Calculated results with some random noise added

Crystal & Symmetry & Case & Method & Remark & Result \\
\hline
tetragonal TiSrO$_{3}$ & - & (Mg$_\text{Ti}$–Sc$_\text{Ti}$) defect complex & approximate HSE06 & sensitive to the host's soft mode; the perfect host can distort, which the reference lacks & E$_{bind}$ for E$_{F}$ = E$_{v}$ + E$_{g}$/2 (positive means attraction) -0.59 eV \\
alpha-quartz GeO$_{2}$ & P3$_{1}$21 & (Al$_\text{Ge}$–P$_\text{Ge}$) defect complex & approximate HSE06 & - & E$_{bind}$ for (Al$_\text{Ge}$-P$_\text{Ge}$)$^{×}$ from Al$_\text{Ge}$′ + P$_\text{Ge}^{•}$ (positive means attraction) 0.77 eV \\
sapphire (Al$_{2}$O$_{3}$) & - & (Ga$_\text{Al}$–Mg$_\text{Al}$) defect complex & approximate HSE06 & - & E$_{bind}$ for (Ga$_\text{Al}$-Mg$_\text{Al}$)$^{••}$ from Ga$_\text{Al}^{•}$ + Mg$_\text{Al}^{•}$ (positive means attraction) -0.01 eV \\
cubic Sc2O3 & Ia-3 & Zr on Sc's site next to interstitial H & approximate HSE06 & - & E$_{bind}$ for (Zr$_\text{Sc}$-H$_\text{i}$)$^{×}$ from Zr$_\text{Sc}^{•}$ + H$_\text{i}$′ (positive means attraction) 0.34 eV \\
ordered Hf$_{0.5}$Zr$_{0.5}$O$_{2}$ & Pc & (La$_\text{Zr}$–La$_\text{Zr}$) defect complex, ordered alloy phase & approximate HSE06 & La_Zr–La_Zr(0) has rearranged away from the named sites; the host may rearrange around La_Zr–La_Zr(0) & E$_{bind}$ for neutral pair from neutral constituents (positive means attraction) 0.95 eV \\
monoclinic ZrO$_{2}$ & - & (Sc$_\text{Zr}$–F$_\text{i}$) defect complex & approximate HSE06 & Sc_Zr–F_i(0) can rearrange into a lower defect; the host may rearrange around Sc_Zr–F_i(0); Sc_Zr–F_i can rearrange into a lower defect; the host may rearrange around F_i(0); F_i can rearrange into a lower defect & E$_{bind}$ for neutral pair from neutral constituents (positive means attraction) 1.11 eV \\
wurtzite AlN & P63mc & Ge on Al's site next to Hf on Al's site & approximate HSE06 & - & E$_{bind}$ for (Ge$_\text{Al}$-Hf$_\text{Al}$)$^{×}$ from Ge$_\text{Al}$′ + Hf$_\text{Al}^{•}$ (positive means attraction) 1.15 eV \\
beta-Ga$_{2}$O$_{3}$ & - & (C$_\text{O}$–Ca$_\text{Ga}$) defect complex & approximate HSE06 & the host may rearrange around C_O–Ca_Ga(+1); the host may rearrange around C_O(+2) & E$_{bind}$ for (C$_\text{O}$-Ca$_\text{Ga}$)$^{•}$ from C$_\text{O}^{••}$ + Ca$_\text{Ga}$′ (positive means attraction) 1.54 eV \\
ZnO & - & (Li$_\text{Zn}$–N$_\text{O}$) defect complex & approximate HSE06 & the host may rearrange around Li_Zn–N_O(+4); a level of Li_Zn(0) may be missing; Li_Zn probably holds its hole too weakly here; the host may rearrange around N_O(+3) & E$_{bind}$ for (Li$_\text{Zn}$-N$_\text{O}$)$^{••••}$ from Li$_\text{Zn}^{×}$ + N$_\text{O}^{•••}$ + h⁺ (positive means attraction) 2.9 eV \\
InP & - & (Cd$_\text{In}$–Cd$_\text{In}$) defect complex & approximate HSE06 & - & E$_{bind}$ for (Cd$_\text{In}$-Cd$_\text{In}$)′′ from Cd$_\text{In}$′ + Cd$_\text{In}$′ (positive means attraction) -0.48 eV \\
ZnGaInO$_{4}$ & P2/m & (F$_\text{O}$–N$_\text{O}$) defect complex, ordered alloy phase & approximate HSE06 & F_O–N_O(+4) may not be converged; the host may rearrange around N_O(+3); N_O(+3) may not be converged & E$_{bind}$ for (F$_\text{O}$-N$_\text{O}$)$^{••••}$ from F$_\text{O}^{•}$ + N$_\text{O}^{•••}$ (positive means attraction) -1.09 eV \\
CuAu-type In$_{0.5}$Ga$_{0.5}$As & - & (Si$_\text{Ga}$–Vac$_\text{As}$) defect complex, ordered alloy phase & approximate HSE06 & - & E$_{bind}$ for neutral pair from neutral constituents (positive means attraction) 0.15 eV \\
monoclinic HfO2 & P21/c & Al on Hf's site next to a vacancy of O & approximate HSE06 & - & E$_{bind}$ for (Al$_\text{Hf}$-Vac$_\text{O}$)$^{••}$ from Al$_\text{Hf}^{×}$ + Vac$_\text{O}^{••}$ (positive means attraction) 1.23 eV \\
diamond (C) & - & (Al$_\text{C}$–As$_\text{C}$) defect complex & approximate HSE06 & - & E$_{bind}$ for neutral pair from neutral constituents (positive means attraction) 3.38 eV \\
Si & - & (C$_\text{Si}$–Cl$_\text{i}$) defect complex & approximate HSE06 & the host may rearrange around C_Si–Cl_i(0) & E$_{bind}$ for (C$_\text{Si}$-Cl$_\text{i}$)$^{×}$ from C$_\text{Si}^{×}$ + Cl$_\text{i}^{×}$ (positive means attraction) 0.79 eV \\
Si$_{2}$N$_{2}$O & Cmc2$_{1}$ & (F$_\text{O}$–O$_\text{N}$) defect complex & approximate HSE06 & the host may rearrange around F_O(0) & E$_{bind}$ for neutral pair from neutral constituents (positive means attraction) 3.88 eV \\